compound & symmetry & theory & bulk resistivity at room temperature [micro-ohm cm] \\
\hline
AsO$_{4}$Sc$_{5}$ & Immm & ML-PBEsol & 37.4 \\
As$_{3}$Ca$_{7}$Se$_{2}$ & I4/mmm & ML-PBEsol with spin–orbit coupling & 79 \\
Ca$_{8}$EuGa$_{4}$ & I4/mmm & ML-PBEsol & 66 \\
YGe3P & I4/mmm & ML-r²SCAN & 34.8 \\
C$_{2}$CoRe$_{3}$ & P$\bar{6}$m2 & ML-r²SCAN & 23.7 \\
ordered Hf$_{2}$Sn$_{1.5}$Ge$_{0.5}$Te$_{2}$As & C2/m & ML-r²SCAN & 34.4 \\
As$_{2}$Ho$_{3}$P$_{3}$Pt$_{3}$V$_{4}$ & Pnma & ML-r²SCAN & 126 \\
Sc5GeTe5 & C2/m & ML-PBEsol & 32.9 \\